Estimates from a network trained on simulations for real and hypothetical materials:

We ran ML-r²SCAN on the Sn–Zr antisite pair in ZrSn3Sr4O12 [P-1, No. 2] (charge: 0) and found that its site-exchange energy for two neighboring atoms is 0.04 eV.
When the Ni–In antisite pair in InNiCa [Pnma, No. 62] (charge: 0) is calculated with ML-r²SCAN, the site-exchange energy for two neighboring atoms is 1.21 eV.